ML estimates for known or invented materials (not simulated directly)

Crystal; Symmetry; System; Method; Energy of formation [eV]
CaCuAu3; I4mm; neutral Ca vacancy, Ca-rich; ML-DFT-r2SCAN; 3.30